TiNi2Ga/Cd2SeTe(110) Schottky junction by ML-DFT (r2SCAN) → γ_int 0.67 J/m2